- non-crystalline Si-Ca-Ge-O (cation ratio Si:Ca:Ge = 44:34:22): ML-r²SCAN+rVV10 (remark: a learned potential made the glass) formation energy -2.8 eV atom⁻¹